Output of a DFT surrogate for real and hypothetical materials (not first-principles results):

ML-r²SCAN+rVV10 run on monoclinic Ca₂Mg₄Sn₃Bi₆ (space group C2/c, monoclinic), evaluated at temperature T = 300 K finished: κph ∥ c = 0.86 W/(m·K)
ML-r²SCAN+rVV10 run on tetragonal LiSrS (space group P4/nmm, tetragonal) finished: imaginary part of the interband dielectric function at 2 eV = 1.39